A fitted model's guesses for real and hypothetical materials (not simulated directly)

According to ML-DFT-r2SCAN, GaRuTa4 (P-3m1, no. 164) has a cohesive energy including spin-orbit coupling of 6.76 eV per atom.
At the ML-DFT-r2SCAN level, GaTa4P (P4/mcc, no. 124) shows an atomic volume of 16.3 A^3/atom.
At the ML-DFT-r2SCAN level, Cu9Y3Ba3Si4 (R-3, no. 148) shows an ε″ (interband, 1.25 eV) of 24.1.
According to ML-r2SCAN+rVV10, Al2TeAs4 (I4/m, no. 87) has a largest phonon band gap of 61 cm⁻¹.
At the ML-r2SCAN+rVV10 level, Ba2AsI (R-3m, no. 166) shows a basal-plane hole effective mass of 3.6 m₀.
According to ML-r2SCAN shifted to the HSE06 gap, CrYB4 (Pbam, no. 55) has a birefringence at 589 nm of 0.57.
At the ML-DFT-r2SCAN level, Ag2RhIrLa4 (P2/m, no. 10) shows a solar-weighted absorptance of an optically thick sample of 44.6 %.
According to ML-DFT-HSE06, the N vacancy in BeGeN2 (Pna2_1, no. 33) (remark: further charges may be stable) has a donor level (0/+) below Ec of 1.89 eV.
At the ML-DFT-r2SCAN level, CaGa3Au4Ba2 (P-4m2, no. 115) shows an optical absorption per unit volume of a small spherical particle in water between 700 and 1350 nm of 5.74 μm²/μm³.
At the ML-DFT-r2SCAN level, Ir4GaInO12 (P321, no. 150) shows a solar-weighted absorptance of an optically thick sample of 64.9 %.
At the ML-HSE06+SOC level, the MgS1−xSex (x = 0.1875)/In0.3125Al0.6875As0.8125Sb0.1875 heterojunction on a (001) MgS0.5625Se0.4375 substrate shows an estimated band gap of In0.3125Al0.6875As0.8125Sb0.1875 of 1.59 eV.
At the ML-DFT-HSE06 level, Ta4HgSrSi8O28 (P1, no. 1) shows an estimated direct band gap of 4.83 eV.
According to ML-r2SCAN+rVV10, C14H8CuF4N4O4 (P-1, no. 2) has a spacing between the uppermost valence band and the next one of like spin of 0.270 eV.
According to ML-r2SCAN+rVV10, Na2Te(110) (Fm-3m) on a ZnS(0001)A (P6_3mc) [4H polytype] substrate has an interface dipole (ID) of -1.28 eV.
According to ML-HSE06+D3, LiNaKP7 (Pbca, no. 61) has a calculated density of 2.06 g/cm^3.
At the ML-r2SCAN+rVV10 shifted to the HSE06 gap level, AuAsSe (Pca2_1, no. 29) shows a long-wavelength index of refraction of 4.11.